Estimated by a model fitted to DFT

formula, functional, work of interfacial separation [J/m²]
I4/mmm Bi2O2Se(103) on R-3m CuRhO2(01-12), estimated r2SCAN+rVV10, 1.22